orthorhombic Pd3B(001)/tetragonal Ag2BaGeS4(110) junction by ML-r2SCAN+rVV10 => closest atomic contact across the interface 2.12 Å